pretty sure the ML-estimated band gap energy of Mn3V1.9P0.1O8 is 2.04 electron-volts
K19Hg7H19S4Br19N4 exhibits an ML-estimated band gap of 3.27 electron-volts.